ML estimates for real and hypothetical materials

The (101) surface of Mg3(PO4)2 (P21/c) was studied in ML-r2SCAN+U, where its occupied surface-state level above the bulk VBM equals 0.7 eV.